Properties predicted by machine learning for materials that may not exist (not simulated directly):

## triclinic Fr14K3Tl3Cl20 (P-1)
ML-DD-r²SCANH with spin-orbit coupling results
offset of the lowest direct gap above the band gap computed with DD-r²SCANH: 0.030 eV

## orthorhombic Na2MgCl4 (Pnma)
ML-DD-r²SCANH with spin-orbit coupling results
offset of the lowest direct gap above the band gap computed with DD-r²SCANH: 0.001 eV

## tetragonal gallium vanadate (I41/amd)
ML-DD-r²SCANH results
offset of the lowest direct gap above the band gap computed with DD-r²SCANH: 0.028 eV

## monoclinic Li2Sb4O11 (C2/m)
ML-DD-r²SCANH with spin-orbit coupling results
offset of the lowest direct gap above the band gap computed with DD-r²SCANH: 0.043 eV